Si/In0.0625Al0.1875Ga0.75As0.875Sb0.125 heterojunction on a (001) GaAs substrate by ML-HSE06 + spin-orbit coupling (remark: this method failed a lab check) -> electron barrier from the first layer into the second 0.7 eV
In0.1875Al0.0625Ga0.75As/GaAsP (18.75% P) heterojunction on a (001) GaAs0.75Sb0.25 substrate by ML-HSE06 + spin-orbit coupling (remark: this method failed a lab check) -> electron barrier from the first layer into the second 0.2 eV
Si0.28125Ge0.65625Sn0.0625/ZnSe on Ge(001) by ML-HSE06 + spin-orbit coupling (remark: this method failed a lab check) -> electron barrier from the first layer into the second 0.0 eV
Al0.375Ga0.625Sb/GaAs0.5625P0.4375 on InP(001) by ML-HSE06 + spin-orbit coupling (remark: this method failed a lab check) -> electron barrier from the first layer into the second -0.5 eV
AlAs/In0.625Al0.375As0.125P0.875 heterojunction on a (110) AlP0.875Sb0.125 substrate by ML-HSE06 + spin-orbit coupling (remark: this method failed a lab check) -> electron barrier from the first layer into the second 0.1 eV
GaAs/GaAsP (31.25% P) heterojunction on a (110) GaP0.25Sb0.75 substrate by ML-HSE06 + spin-orbit coupling (remark: this method failed a lab check) -> electron barrier from the first layer into the second 0.1 eV
Al0.8125Ga0.1875As0.25Sb0.75/AlAs0.375Sb0.625 on GaSb(001) by ML-HSE06 + spin-orbit coupling (remark: this method failed a lab check) -> electron barrier from the first layer into the second -0.1 eV
GaN/In0.375Al0.1875Ga0.4375N heterojunction on a (10−10) GaN substrate by ML-HSE06 + spin-orbit coupling (remark: this method failed a lab check) -> electron barrier from the first layer into the second -0.7 eV